GaZrPO6 (P312) by ML-HSE06 => formation energy per atom -2.50 eV/atom
Ca5In2N4 (Cmce) by ML-r2SCAN => formation energy per atom -0.83 eV/atom
ordered SiSe0.5Te0.5 (Pmc21) by ML-r²SCAN+D4 => formation energy per atom 0.06 eV/atom
Ca2IrZn3 (P63/mmc) by ML-r2SCAN => formation energy per atom -0.40 eV/atom
La3InO6 (R-3) by ML-r²SCAN+rVV10 => formation energy per atom -3.28 eV/atom
W9Au6P16 (I4/mmm) by ML-r2SCAN => formation energy per atom -0.26 eV/atom
BaGd2TiGe4O14 (P-1) by ML-r²SCAN+rVV10 => formation energy per atom -2.72 eV/atom
Ca5Ta4O15 (C2/m) by ML-HSE06 => formation energy per atom -3.13 eV/atom
ErScMg (I41/amd) by ML-r2SCAN => formation energy per atom 0.00 eV/atom
GaAl (P213) by ML-r2SCAN => formation energy per atom 0.11 eV/atom
CeCrF6 (P312) by ML-r²SCAN+U => formation energy per atom -3.73 eV/atom
CaC2N4H2 (C2/c) by ML-r²SCANh => formation energy per atom -0.44 eV/atom
Th2In9BiTe6 (P-4m2) by ML-r2SCAN => formation energy per atom -0.51 eV/atom
Sc28Ti4Ga21CoAg3Ru7 (Pm) by ML-r2SCAN => formation energy per atom -0.61 eV/atom
CH3KO4S (P21/c) by ML-r²SCAN+rVV10 => formation energy per atom -1.22 eV/atom
Ba4BiSbO8 (Cmmm) by ML-r²SCANh => formation energy per atom -2.43 eV/atom
Mg16PdTi15O48 (R3) by ML-r2SCAN => formation energy per atom -3.11 eV/atom
YFeAu2 (P21/m) by ML-r2SCAN => formation energy per atom -0.47 eV/atom
NaAl5ON5Li (C2/m) by ML-r2SCAN => formation energy per atom -1.64 eV/atom
Ti3AlGeSi4 (Cmc21) by ML-r2SCAN => formation energy per atom -0.52 eV/atom
RbZr2N3 (I4/mmm) by ML-r2SCAN => formation energy per atom -1.49 eV/atom
C16H14N2OS (P21) by ML-r²SCAN+rVV10 => formation energy per atom -0.04 eV/atom
LiCo6Ge6 (Immm) by ML-r2SCAN => formation energy per atom -0.10 eV/atom
CBi2 (P-3m1) by ML-r²SCAN+rVV10 => formation energy per atom 0.16 eV/atom